| compound | space group | theory | smallest principal plasma frequency [eV] |
|---|---|---|---|
| Y₄PtSiC₂ | #187 | ML-r²SCAN | 0.76 |
| P₄CoRh | #12 | ML-r²SCAN | 1.90 |
| PdPtCu | #62 | ML-r²SCAN | 3.83 |
| Pd₂PtTe₄ | #12 | ML-r²SCAN | 3.64 |